These calculated values have been blurred a little, so none is exact

Q: What does approximate HSE06 give for Ga on Zn's site next to a vacancy of In in InGaZnO4 [P2/m] (an ordered alloy) (remark: Ga_Zn–v_In can rearrange into a lower defect)?
A: The energy of the -1/-2 transition above the valence band top is 1.26 eV.

Task: estimate the approximate r2SCAN result for carbon migration by the interstitial mechanism in InGaAs2 [P-4m2] (ordered zinc-blende, charge +2).
Answer: rate-limiting migration barrier (within the (0 0 1) plane) 0.87 eV

Q: What does approximate r2SCAN give for Ta on Ti moving with a neighbouring V_Ti in TiN (rock-salt)?
A: The migration barrier (in all three dimensions) is 4.86 eV.

Task: estimate the approximate HSE06 result for the Si-on-Al substitution directly beside one Ga atom in place of a host Al atom in wurtzite AlN.
Answer: binding energy at E_F = mid-gap 0.39 eV

Task: estimate the approximate HSE06 result for a nearest-neighbor pair of Zr in place of one Hf atom and substitutional Al on the Hf sublattice in polar orthorhombic HfO2.
Answer: transition level above valence band (0/-1) 0.65 eV

Q: What does approximate HSE06 give for a Sb atom occupying a Ge site next to a Ge vacancy in rutile GeO2 (remark: the host may rearrange around Sb_Ge–v_Ge(0); v_Ge(0) can rearrange into a lower defect; the host may rearrange around v_Ge(0); v_Ge can rearrange into a lower defect)?
A: The charge-neutral pair binding energy is 2.83 eV.

Task: estimate the approximate r2SCAN result for the As interstitial in the -1 charge state in CdTe (zinc-blende).
Answer: kinetic barrier to long-range diffusion (in all three dimensions) 0.16 eV

Q: What does approximate HSE06 give for the Ca_Ga substitutional defect in the first coordination shell of the Ga_i defect in wurtzite GaN?
A: The +2/0 level relative to the VBM is 3.19 eV.